Estimates for ideal, clean interfaces

## P63/mmc Ru(10-10) on Pm-3m TlBr(110)
ML-r2SCAN+rVV10 results
remark: this method failed a lab check: work of separation
work of separation: 1.27 J/m²

## β′-TaRu(111) grown on cubic zirconia(111)
ML-r2SCAN+rVV10 results
remark: this method failed a lab check: work of separation
work of separation: 1.86 J/m²

## perovskite Ti3AlC(100) grown on hexagonal ruthenium(10-10)
ML-r2SCAN+rVV10 results
work of separation: 4.91 J/m²

## trigonal zirconium ditelluride (0001) grown on trigonal lanthanum oxide (01-11)
ML-r2SCAN+rVV10 results
remark: this method failed a lab check: work of separation
work of separation: 0.48 J/m²

## A15 Nb3Au(100) grown on cubic LiZn(110)
ML-r2SCAN+rVV10 results
work of separation: 2.9 J/m²

## rhodium(001) on wolframite-type magnesium tungstate (010)
ML-r2SCAN+rVV10 results
remark: this method failed a lab check: a work of adhesion's change between two substrates
work of separation: 0.98 J/m²

## C2221 BaNb2O6(001) on C2/m AlNbO4(001)
ML-r2SCAN+rVV10 results
work of separation: 0.68 J/m²

## tetragonal Sr2Nb5O9(001) grown on tantalum nitride (10-10) (P-62m)
ML-r2SCAN+rVV10 results
work of separation: 2.47 J/m²

## cobalt aluminide (110) on molybdenum disilicide-type tungsten disilicide (101)
ML-r2SCAN+rVV10 results
remark: this method has passed no lab check, and failed one on pairs that react
work of separation: 4.18 J/m²

## L12 trinickel silicide (110) grown on rock-salt magnesium oxide (100)
ML-r2SCAN+rVV10 results
remark: this method failed a lab check: work of separation
work of separation: 1.57 J/m²

## Cmcm NiB(110) on P-3m1 BaMg2Bi2(10-11)
ML-r2SCAN+rVV10 results
remark: this method failed a lab check: work of separation
work of separation: 1.68 J/m²

## tetragonal potassium tetrachloropalladate(II) (001) grown on rhombohedral aluminum fluoride (01-12)
ML-r2SCAN+rVV10 results
work of separation: 0.17 J/m²